These calculated values have been blurred a little, so none is exact

## c-Si, Al at a Si site next to a Sn_Si substitution
approximate HSE06 results
remark: Al_Si–Sn_Si(0) may not be converged
binding energy for E_F pinned at the valence band's top: 0.1 eV

## monoclinic ZrO2 (P21/c), substitutional Ge on the Zr sublattice paired with an O interstitial
approximate HSE06 results
fixed-charge binding energy (q = 0): 0.66 eV

## HfO2 (Pca21), nearest-neighbor pair of a hydrogen atom at an interstitial site and a La_Hf substitution
approximate HSE06 results
binding energy (positive if they attract) (La_Hf(-1) + H_i(-1) → La_Hf–H_i(-2)): -0.06 eV

## wurtzite GaN, Cd on Ga's site next to Fe on Ga's site
approximate HSE06 results
energy released by the reaction Cd_Ga(0) + Fe_Ga(0) → Cd_Ga–Fe_Ga(0): 0.36 eV

## wurtzite AlN, substitutional Ge on the Al sublattice paired with Zr at an Al site
approximate HSE06 results
remark: the host may rearrange around Ge_Al–Zr_Al(-2)
binding energy (positive if they attract) (Ge_Al(-1) + Zr_Al(-1) → Ge_Al–Zr_Al(-2)): 1.09 eV

## α-Al2O3, Ti on the Al site beside C replacing an O atom
approximate HSE06 results
remark: C_O–Ti_Al(+7) may not be converged; the host may rearrange around C_O–Ti_Al(+7); C_O(+6) may not be converged
binding energy at E_F = the valence band's top: -2.33 eV

## 4H-SiC, nearest-neighbor pair of a Ga atom occupying a Si site and C at a Si site
approximate HSE06 results
binding energy in the neutral charge state: -0.07 eV

## rock-salt MgO, B_Mg substitutional defect adjacent to a vacancy left by a missing O atom
approximate HSE06 results
remark: B_Mg–v_O can rearrange into a lower defect; some electrons of B_Mg(-2) may be the host's own
binding energy when E_F lies at the conduction band's bottom: 0.82 eV

## 2H-MoS2 (P63/mmc), single W atom replacing Mo directly beside a single Cl atom replacing S
approximate HSE06 results
binding energy (positive if they attract) (Cl_S(0) + W_Mo(0) → Cl_S–W_Mo(0)): -0.3 eV

## beta-Ga2O3, Ca in place of one Ga atom paired with a Ga vacancy
approximate HSE06 results
remark: Ca_Ga–v_Ga(-4) may not be converged; Ca_Ga–v_Ga can rearrange into a lower defect; v_Ga can rearrange into a lower defect
reaction energy gain for Ca_Ga(-1) + v_Ga(-3) → Ca_Ga–v_Ga(-4): -0.59 eV

## β-Si3N4, C on N's site next to C on Si's site
approximate HSE06 results
charge-conserving binding energy for C_N(+1) + C_Si(+1) → C_N–C_Si(+2): 0.79 eV

## SiGe, ordered as zinc blende (the real alloy is random), P on the Ge sublattice and the P-on-Ge substitution on neighbouring sites
approximate HSE06 results
remark: P_Ge–P_Ge can rearrange into a lower defect
fixed-charge binding energy for P_Ge(+1) + P_Ge(+1) → P_Ge–P_Ge(+2): -0.22 eV